These calculated values have been blurred a little, so none is exact

| formula | space group | system | theory | remark | result |
|---|---|---|---|---|---|
| α-GaN | - | In-Mg pair (In$_{Ga}$–Mg$_{Ga}$) | approximate DFT-HSE06 | - | E$_{bind}$ (isolated defects minus complex) for E$_{F}$ = E$_{v}$ + E$_{g}$/2 -0.37 eV |
| monoclinic ZrO$_{2}$ | - | Ga-vacancy pair (Ga$_{Zr}$–Vac$_{O}$) | approximate DFT-HSE06 | - | E$_{bind}$ (isolated defects minus complex) for Ga$_{Zr}$′ + Vac$_{O}^{••}$ -> (Ga$_{Zr}$-Vac$_{O}$)$^{•}$ 1.47 eV |
| monoclinic HfO$_{2}$ | P2$_{1}$/c | Si-Li pair (Si$_{Hf}$–Li$_{i}$) | approximate DFT-HSE06 | - | E$_{bind}$ (isolated defects minus complex) for neutral defects 1.45 eV |
| corundum (Al$_{2}$O$_{3}$) | - | Mg-vacancy pair (Mg$_{Al}$–Vac$_{O}$) | approximate DFT-HSE06 | - | E$_{bind}$ (isolated defects minus complex) for Mg$_{Al}$′ + Vac$_{O}^{••}$ -> (Mg$_{Al}$-Vac$_{O}$)$^{•}$ 1.68 eV |
| β-Ga$_{2}$O$_{3}$ | C2/m | Ca-In pair (Ca$_{Ga}$–In$_{Ga}$) | approximate DFT-HSE06 | - | E$_{bind}$ (isolated defects minus complex) for neutral defects 0.09 eV |
| diamond cubic Si | Fd$\bar{3}$m | divacancy (Vac$_{Si}$–Vac$_{Si}$) | approximate DFT-HSE06 | - | E$_{bind}$ (isolated defects minus complex) for Vac$_{Si}^{×}$ + Vac$_{Si}^{•}$ -> (Vac$_{Si}$-Vac$_{Si}$)$^{•}$ 2.31 eV |
| wurtzite AlN | P6$_{3}$mc | aluminum–nitrogen divacancy (Vac$_{Al}$–Vac$_{N}$) | approximate DFT-HSE06 | v_Al can rearrange into a lower defect | E$_{bind}$ (isolated defects minus complex) for Vac$_{Al}^{•}$ + Vac$_{N}^{••}$ -> (Vac$_{Al}$-Vac$_{N}$)$^{•••}$ 2.68 eV |
| diamond-cubic Ge | Fd$\bar{3}$m | As-P pair (As$_{Ge}$–P$_{Ge}$) | approximate DFT-HSE06 | - | E$_{bind}$ (isolated defects minus complex) for As$_{Ge}^{•}$ + P$_{Ge}^{•}$ -> (As$_{Ge}$-P$_{Ge}$)$^{••}$ -0.54 eV |
| β-Si$_{3}$N$_{4}$ | P6$_{3}$/m | C-C pair (C$_{Si}$–C$_{Si}$) | approximate DFT-HSE06 | - | E$_{bind}$ (isolated defects minus complex) for C$_{Si}^{×}$ + C$_{Si}^{×}$ -> (C$_{Si}$-C$_{Si}$)$^{×}$ 0.14 eV |
| InGaZnO4 | P2/m | vacancy of Zn next to interstitial H, an ordered alloy | approximate DFT-HSE06 | the host may rearrange around v_Zn–H_i(+2); a lower state of v_Zn–H_i(+2) may be missing; the host may rearrange around v_Zn(+1); a lower state of v_Zn(+1) may be missing | E$_{bind}$ (isolated defects minus complex) for Vac$_{Zn}^{•}$ + H$_{i}^{•}$ -> (Vac$_{Zn}$-H$_{i}$)$^{••}$ 0.97 eV |
| 4H-SiC | P6$_{3}$mc | Ga-N pair (Ga$_{Si}$–N$_{C}$) | approximate DFT-HSE06 | - | E$_{bind}$ (isolated defects minus complex) for neutral defects 3.93 eV |